Estimated by a model fitted to DFT

Crystal; Method; Remark; Result
rhombohedral TlBiS₂(101̄1) on a tetragonal Rb₂HgO₂(101) substrate; estimated r2SCAN+rVV10; -; work of separation per unit area 0.67 J m-2
interface between La(001) and WO₃(1̄01) (monoclinic tungsten trioxide structure); estimated r2SCAN+rVV10; this method failed a lab check: a work of adhesion's change between two substrates; interface separation energy 2.16 J m-2
rhombohedral LaCuO₃(011̄2) on an orthorhombic Ag₂O₃(010) substrate; estimated r2SCAN+rVV10; this method failed a lab check: work of separation; work of separation per unit area 2.47 J m-2
P63/mmc Na3As(10-10) on Fm-3m Na2O(111); estimated r2SCAN+rVV10; -; work of separation per unit area 0.36 J m-2
P63/mmc Cr2AlC(10-10) on P63/mmc AuSn(10-10); estimated r2SCAN+rVV10; -; work of separation per unit area 1.4 J m-2
hexagonal Tm(101̄0) on a hexagonal Ru(101̄1) substrate; estimated r2SCAN+rVV10; -; work of separation per unit area 4.38 J m-2
tetragonal MoO₂(001) on a L10 NbIr(100) substrate; estimated r2SCAN+rVV10; -; work of separation per unit area 3.65 J m-2
Pm-3m YAg(110) on Cmc21 Si2N2O(110); estimated r2SCAN+rVV10; this method failed a lab check: work of separation; work of separation per unit area 2.45 J m-2
P-3m1 PdTe2(0001) on I4/m Ga2Te5(100); estimated r2SCAN+rVV10; this method failed a lab check: work of separation; work of separation per unit area 0.3 J m-2
Fm-3m LuS(100) on I-43m Ca4Al6O13(100); estimated r2SCAN+rVV10; this method failed a lab check: work of separation; work of separation per unit area 1.35 J m-2
CsCl-type NdCd(111) on a cubic NbC(100) substrate; estimated r2SCAN+rVV10; -; work of separation per unit area 1.91 J m-2
orthorhombic Ca₂Sn(001) on a tetragonal LaCuOSe(101) substrate; estimated r2SCAN+rVV10; -; work of separation per unit area 1.07 J m-2
P63/mmc NiSb(10-11) on Cmcm LaRh(010); estimated r2SCAN+rVV10; -; work of separation per unit area 2.09 J m-2
Fm-3m Pd(110) on P-3m1 Tm2O2S(0001); estimated r2SCAN+rVV10; this method failed a lab check: work of separation; work of separation per unit area 1.46 J m-2
Td-TaIrTe₄(001) on a hexagonal Nb₄AlC₃(0001) substrate; estimated r2SCAN+rVV10; -; work of separation per unit area 1.68 J m-2
rhombohedral MoB₂(011̄2) on a cubic NbN(100) substrate; estimated r2SCAN+rVV10; -; work of separation per unit area 2.92 J m-2
Zn(0001) on ZnGa2O4(001) (spinel structure); estimated r2SCAN+rVV10; this method failed a lab check: a work of adhesion's change between two substrates; interface separation energy 1.07 J m-2
orthorhombic LaCrO₃(100) on a perovskite NdGaO₃(001) substrate; estimated r2SCAN+rVV10; -; work of separation per unit area 3.27 J m-2
cubic PdCu₃(100) on a cubic MgPd(100) substrate; estimated r2SCAN+rVV10; -; work of separation per unit area 3.22 J m-2
bcc Li(100) on a rhombohedral ZnTiO₃(101̄4) substrate; estimated r2SCAN+rVV10; this method failed a lab check: work of separation; work of separation per unit area 1.7 J m-2
Im-3m Na(111) on Fm-3m Ir(111); estimated r2SCAN+rVV10; -; work of separation per unit area 2.03 J m-2
Fm-3m NaF(100) on Fm-3m PbSe(100); estimated r2SCAN+rVV10; -; work of separation per unit area 0.37 J m-2
trigonal AgScSe₂(101̄0) on a rhombohedral Bi₂GeTe₄(0001) substrate; estimated r2SCAN+rVV10; -; work of separation per unit area 0.28 J m-2
tetragonal YSi₂(101) on a hexagonal Pm(0001) substrate; estimated r2SCAN+rVV10; -; work of separation per unit area 2.55 J m-2